Calculated results with some random noise added

4H-SiC, 1NN complex of substitutional B on the C site with a single S atom replacing C by approximate HSE06 => binding energy of the complex formed via B_C(-1) + S_C(0) → B_C–S_C(-1) 0.36 eV
monoclinic HfO2 [P21/c], nearest-neighbor pair of a S_O substitution and a Ba_Hf substitution by approximate HSE06 => reaction energy gain for Ba_Hf(-2) + S_O(+2) → Ba_Hf–S_O(0) 1.75 eV
wurtzite GaN [P63mc], Cd_Ga-P_N complex by approximate HSE06 (remark: Cd_Ga–P_N(+5) can rearrange into a lower defect; Cd_Ga–P_N(+5) may not be converged; Cd_Ga–P_N can rearrange into a lower defect) => pair binding energy (Cd_Ga(+1) + P_N(+1) + 3 h⁺ → Cd_Ga–P_N(+5)) 3.14 eV
silicon, nearest-neighbor pair of selenium replacing a silicon atom and a sulfur atom occupying a silicon site by approximate HSE06 => energy gain upon S_Si(+1) + Se_Si(+1) → S_Si–Se_Si(+2) 1.92 eV